## Sr2WO5 (Pnma), (210) surface
ML-r2SCAN meta-GGA results
E_vac − E_VBM: 5.86 eV

## CsZnF₃ (cesium zinc fluoride) (#38), (010) slab
ML-r²SCAN+rVV10 results
E_vac − E_VBM: 6.89 eV

## YCu3Co4O12 (Im-3), (100) surface
ML-r²SCAN+U results
E_vac − E_VBM: 5.86 eV

## CaSn2O3 (Pnma), (001) surface
ML-r²SCAN+rVV10 results
E_vac − E_VBM: 4.95 eV

## Am(OH)3 (P63/m), (10-10) surface
ML-r2SCAN meta-GGA results
E_vac − E_VBM: 3.94 eV

## HfSnO₄ (hafnium tin oxide) (#109), (110) slab
ML-r2SCAN meta-GGA results
E_vac − E_VBM: 7.83 eV

## Rb₂LiTaO₄ (rubidium lithium tantalum oxide) (#20), (110) slab
ML-r2SCAN meta-GGA results
E_vac − E_VBM: 4.91 eV

## Sr₂NiGaO₅ (strontium nickel gallium oxide) (#31), (100) slab
ML-r2SCAN meta-GGA results
E_vac − E_VBM: 5.00 eV